# Output of a DFT surrogate for real and hypothetical materials (not first-principles results)

Task: estimate the ML-r2SCAN+rVV10 result for O11H15BF2 (space group P-1).
Answer: longitudinal sound speed 4.53 km/s

Q: What does ML-r2SCAN give for Ba4Ca4Fe3N8 (space group C2/m)?
A: The longitudinal sound speed is 4.79 km/s.

Task: estimate the ML-r2SCAN result for Tl2Sr2O5 (space group C2/m).
Answer: longitudinal sound speed 4.34 km/s

Task: estimate the ML-r2SCAN+rVV10 result for Y5AtSe5 (space group C2/m).
Answer: longitudinal sound speed 4.25 km/s

Task: estimate the ML-r2SCAN+rVV10 result for PTi (space group P2_1/c).
Answer: longitudinal sound speed 7.99 km/s

Task: estimate the ML-r2SCAN result for Ga2In5N3 (space group P4mm).
Answer: longitudinal sound speed 4.06 km/s

Q: What does ML-r2SCAN give for GaNb15 (space group Pm-3m)?
A: The longitudinal sound speed is 5.07 km/s.

Task: estimate the ML-r2SCAN result for Ni5SiB (space group P4/mmm).
Answer: longitudinal sound speed 6.80 km/s

Q: What does ML-r2SCAN+U give for TiV7Ni2C2O24 (space group C2)?
A: The longitudinal sound speed is 5.31 km/s.

Task: estimate the ML-r2SCAN result for Sr2AgAl7 (space group P4mm).
Answer: longitudinal sound speed 5.69 km/s

Task: estimate the ML-r2SCAN result for SrZnCrAs4Ir2 (space group P2_1/m).
Answer: longitudinal sound speed 4.19 km/s

Task: estimate the ML-r2SCAN result for CdMgSi2P4 (space group I-4).
Answer: longitudinal sound speed 6.53 km/s

Task: estimate the ML-r2SCAN result for Y5P4Se (space group Imm2).
Answer: longitudinal sound speed 6.08 km/s

Task: estimate the ML-r2SCAN result for Rh2Ru18PdMg4Hf2 (space group Fm-3m).
Answer: longitudinal sound speed 5.77 km/s

Q: What does ML-r2SCAN give for Cd4HgO5 (space group I4/m)?
A: The longitudinal sound speed is 4.74 km/s.

Task: estimate the ML-r2SCAN+rVV10 result for BiAu2Ba2Sb (space group P-6m2).
Answer: longitudinal sound speed 3.13 km/s